Estimated by a model fitted to DFT

In2O3 (Ia-3), W migration by the interstitial mechanism, bixbyite, charge +6 by estimated r2SCAN → migration enthalpy 1.76 eV
SiO2 (P3221), migration of interstitial Ga, α-quartz, charge +1 by ML-r2SCAN → migration energy 0.45 eV